Estimates, from a fitted model

compound | ML-estimated band gap [electron volts]
Zr$_4$H$_{19}$Cs$_{19}$Hg$_7$N$_4$S$_{19}$ = 2.56
Fm-3m PbSe0.75S0.25 = 0.25
Fm$\bar{3}$m Rb$_2$ReBr$_6$ = 1.99
In$_{0.9633}$Ga$_{0.0097}$Te = 0.33
CaZn$_{0.6}$Fe$_{0.4}$SO = 2.09
RbI$_{0.9}$Br$_{0.1}$ = 5.75
K$_2$CoAg$_2$S$_4$ = 1.54
La2Co2S2O3 = 1.49